Al2Ag3Sn4Pd [C2/m, monoclinic] by ML-DFT-r2SCAN => −ε′/ε″ (633 nm) 0.62
C14H10AlN6Ni [C2/m, monoclinic] by ML-r²SCAN+rVV10 and HSE06 => highest polar LO phonon frequency 3274 cm^-1
Sc4VCr7P8N4 [Amm2, orthorhombic] by ML-DFT-r2SCAN => average volume per atom 13.4 Å^3/atom
Al2AuS [Pnma, orthorhombic] by ML-DFT-r2SCAN => ρ_0λ product 26.6 ×10⁻¹⁶ Ω m²
La4Si2Sn3Ge2 [Pmm2, orthorhombic] by ML-DFT-r2SCAN (remark: probably metallic, and in good metals electrons carry most of the heat) => minimal lattice thermal conductivity (k_min) 0.504 W/m·K
Sr3Zr2BiO9 [R-3m] by ML-r²SCAN+U => Fermi-level density of states 0.123 per eV per atom
Ba2Sn3O8 [C2/m, monoclinic] by ML-DFT-r2SCAN => band strength A of the most intense IR absorption 1676 km/mol
PMgO3 [P-1], at 300 K by ML-r²SCAN+U => median heat-carrier speed 3.86 km/s